AgFe2InS4 (I-42m), Yb on the Fe site (YbFe) by ML-HSE06 (remark: further charges may be stable) => (0/+1) level relative to the valence band maximum 1.02 eV
Cs3Ba2F7 (I4/mmm) by ML-r²SCAN => ε_inf 2.18
MgIn2S4 (R-3m), antisite In on the S sublattice (InS) by ML-r2SCAN+rVV10 with HSE06 band edges (remark: further charges may be stable) => (-1/0) level relative to the valence band maximum 1.82 eV
BaCa3Ge4PtAu2 (P3m1) by ML-r²SCAN => ΔEf -0.81 eV/atom
CdV on Al2O3 by ML-r²SCAN (remark: a learned potential made the glass; this method failed a lab check) => effective work function 3.87 eV
Ti5Si2Te2Rh5 (I4/mmm) by ML-r2SCAN+rVV10 => estimated bandgap energy 0.00 eV
2L-MoGeS4 by ML-r2SCAN+rVV10 (remark: this method failed a lab check) => work of separation 0.304 J m⁻²
InAs (001) with a TaIr3 overlayer by ML-r2SCAN with HSE06 band edges (remark: this method failed a lab check) => Schottky barrier Φn -0.27 eV
Rb3P6N11 (P4132) by ML-HSE06 => estimated bandgap energy 5.35 eV
Li4Ca20Al6TeO30 (I-43m) by ML-r²SCAN => bulk modulus K 101 GPa
diamond (111) with a TiAl2 overlayer by ML-r2SCAN with HSE06 band edges (remark: this method failed a lab check) => Schottky barrier Φn 4.07 eV
BiSn2Fe2(0001) slab (P63/mmc) by ML-r²SCAN => OH adsorption energy using the regularized-restored SCAN (r²SCAN) functional -0.12 eV